| crystal | space group | theory | remark | result |
|---|---|---|---|---|
| potassium cadmium bismuth hydride (K₂CdBiH) | P2₁/m, No. 11 | ML-r²SCAN+rVV10 | - | ΔH_f -0.37 eV per atom |
| CaCu₂Sn₂ intermetallic | I4/mmm, No. 139 | ML-DFT (r2SCAN) | without LO-TO splitting | highest-frequency Γ mode without LO–TO splitting 198 cm-1 |